Surrogate-model predictions

At the ML-estimated r²SCAN+rVV10 level, I4/mcm CoSn2(110) on Pm-3m TbHg(100) shows a W_sep of 2.83 J m⁻².
At the ML-estimated r²SCAN+rVV10 level, I41md TaP(103) on R-3m NaErS2(10-14) (remark: this method failed a lab check: work of separation) shows a W_sep of 0.61 J m⁻².